Approximate values from a learned model for possibly hypothetical materials (not first-principles results).

compound & functional & remark & result \\
\hline
monolayer WSi$_{2}$N$_{4}$ contacted by PdTe$_{2}$ & ML-r²SCAN+rVV10 with HSE06 band edges & this method failed a lab check & electron barrier 1.73 eV \\
crystalline TlTaN$_{2}$/HfO$_{2}$ interface & ML-DFT (r2SCAN) & a learned potential made the glass; this method failed a lab check & effective work function 4.14 eV \\